Estimated by a model fitted to DFT

Fddd Ag2SO4(011) on R-3m NaYS2(10-14)
functional: estimated r²SCAN+rVV10
work of separation W_sep: 1.03 J m⁻²

WSi-terminated W5Si3(110) (W5Si3 type)/Al(111) interface
functional: estimated r²SCAN+rVV10
remark: this method has passed no lab check, and failed one on pairs that react
work of separation W_sep: 3.6 J m⁻²

Nb4O5(101) deposited on RbH(100)
functional: estimated r²SCAN+rVV10
remark: this method failed a lab check: work of separation
work of separation W_sep: 1.15 J m⁻²

MnAl(001) deposited on Si(100)
functional: estimated r²SCAN+rVV10
remark: this method failed a lab check: work of separation
work of separation W_sep: 3.92 J m⁻²

TaB2(10-11) deposited on InGaSb2(001) [zincblende (100)]
functional: estimated r²SCAN+rVV10
remark: this method failed a lab check: work of separation
work of separation W_sep: 1.74 J m⁻²

NbC(100) deposited on Mg2Si(111)
functional: estimated r²SCAN+rVV10
remark: this method failed a lab check: work of separation
work of separation W_sep: 1.05 J m⁻²

Hf3Ge2(110) deposited on YZn(100)
functional: estimated r²SCAN+rVV10
work of separation W_sep: 3.34 J m⁻²

Fm-3m VH2(111) on R-3m Sb(0001)
functional: estimated r²SCAN+rVV10
work of separation W_sep: 0.59 J m⁻²

Mo2N(100) deposited on Hf(10-10)
functional: estimated r²SCAN+rVV10
work of separation W_sep: 4.21 J m⁻²

ZrCoBi(110) deposited on ScPdSb(100)
functional: estimated r²SCAN+rVV10
work of separation W_sep: 1.75 J m⁻²

tetragonal MoO2(100) deposited on Ca2Al2O5(010)
functional: estimated r²SCAN+rVV10
remark: this method failed a lab check: work of separation
work of separation W_sep: 1.69 J m⁻²

Pb(111) deposited on ZrPtGe(001)
functional: estimated r²SCAN+rVV10
work of separation W_sep: 1.89 J m⁻²

Au(100) deposited on As2SO6(001)
functional: estimated r²SCAN+rVV10
remark: this method failed a lab check: work of separation
work of separation W_sep: 0.38 J m⁻²

P21/m MoTe2(001) on R3m MoS2(0001)
functional: estimated r²SCAN+rVV10
remark: this method failed a lab check: work of separation
work of separation W_sep: 0.27 J m⁻²

Nb5Ge3(110) deposited on W2C(010)
functional: estimated r²SCAN+rVV10
work of separation W_sep: 5.1 J m⁻²

RbI(100) deposited on CaCd2P2(0001)
functional: estimated r²SCAN+rVV10
work of separation W_sep: 0.34 J m⁻²

CuAu(101) on N-ended MoN(11−20) (δ-MoN structure)
functional: estimated r²SCAN+rVV10
remark: this method has passed no lab check, and failed one on pairs that react
work of separation W_sep: 1.56 J m⁻²

Ir2Si(001) deposited on Ru2Si(001)
functional: estimated r²SCAN+rVV10
work of separation W_sep: 5.48 J m⁻²

ThCl4(101) deposited on BaZrO3(110)
functional: estimated r²SCAN+rVV10
work of separation W_sep: 1.37 J m⁻²

Ta2C(01-11) deposited on Ir3Ge7(110)
functional: estimated r²SCAN+rVV10
work of separation W_sep: 3 J m⁻²

ZrGe2(010) deposited on KLuS2(10-11)
functional: estimated r²SCAN+rVV10
remark: this method failed a lab check: work of separation
work of separation W_sep: 0.55 J m⁻²

Pd-terminated PdCoO2(0001) (delafossite type)/Tl(0001) interface
functional: estimated r²SCAN+rVV10
remark: this method has passed no lab check, and failed one on pairs that react
work of separation W_sep: 2.91 J m⁻²

InTaO4(010) (wolframite type)/La(001) interface
functional: estimated r²SCAN+rVV10
remark: this method failed a lab check: a work of adhesion's change between two substrates
work of separation W_sep: 2.79 J m⁻²

TaP(001) deposited on Nb5Se4(110)
functional: estimated r²SCAN+rVV10
work of separation W_sep: 3.07 J m⁻²

Ni3C(01-12) deposited on Dy(10-11)
functional: estimated r²SCAN+rVV10
work of separation W_sep: 3.88 J m⁻²

BAs(111)B deposited on ZrSe2(0001)
functional: estimated r²SCAN+rVV10
work of separation W_sep: 0.83 J m⁻²

HfSi(001) deposited on Co2MnSi(111)
functional: estimated r²SCAN+rVV10
work of separation W_sep: 4.54 J m⁻²

MoC(11-20) deposited on ScNi2(110)
functional: estimated r²SCAN+rVV10
work of separation W_sep: 4.5 J m⁻²

PdGe(111) deposited on Ti2GaC(0001)
functional: estimated r²SCAN+rVV10
work of separation W_sep: 4.05 J m⁻²

V8N(100) deposited on orthorhombic BaTiO3(100)
functional: estimated r²SCAN+rVV10
remark: this method failed a lab check: work of separation
work of separation W_sep: 3.31 J m⁻²

TaSi2(10-11) deposited on Nb2C(100)
functional: estimated r²SCAN+rVV10
work of separation W_sep: 4.3 J m⁻²

Mo2C(010) deposited on SmSI(0001)
functional: estimated r²SCAN+rVV10
remark: this method failed a lab check: work of separation
work of separation W_sep: 0.89 J m⁻²